Machine-learning estimates for real and hypothetical materials (not simulated directly):

1L-WSSe (S side down) supported on Cu (110) | ML-r²SCAN+rVV10 | unrelaxed work of separation W$_{sep}$: 1.00 J m⁻²